At the ML-HSE06 level, the (111) surface of BeSnP2 in I-42d (from the bulk band edges) shows a valence band maximum below the vacuum level of 5.47 eV.